Estimates, from a fitted model

# ML-estimated bulk modulus B [GPa]; ML-estimated total thermal conductivity [W/mK]
As4H4NClO6 is 25, 1.42
SrCoSnP3O12 is 80, 2.13
HfW3Cl6O8 is 28, 1.74
Na0.96Cs0.04 is 6.0, 77
KTiAlO4 is 53, 2.70
K2PbBr6 is 14, 0.478
Mg0.92Ni0.08MoO4 (Cmcm) is 77, 2.80
NbB12 is 240, 49.1
MgAs2 is 41, 3.98
Ti3N4 is 250, 7.1
NiH2SeO5 (C2/c) is 54, 3.07
NaNiS2 is 46, 3.35
MnPtO2 is 190, 71
Ru3P7 is 190, 24.6
Ti0.75W0.25C is 280, 28.3
CaZrAlAs3 is 66, 2.19
CeCu2Sn2 is 79, 18.0
SrNiCo is 60, 13.4
Cs3In2Br9 is 12, 0.444
ZnCl2O8 is 29, 1.90
Li2IrO4 is 78, 4.07
Ba2MnZnO5 is 110, 1.46
CrSeBr (Pmmn) is 18, 4.21
YAu0.06Pt2.94B is 190, 25.8
Dy2Si4N6C is 160, 6.6
Gd4Nd2O9 is 140, 2.33
Nb2Ni3Ge2S4 is 110, 5.8
NbTe is 100, 14.7
ScIr3 is 250, 37.9
PBrO is 11, 2.93
LaMn0.89Ga0.11O3 is 140, 4.33
Na3Mn5O16 is 36, 2.99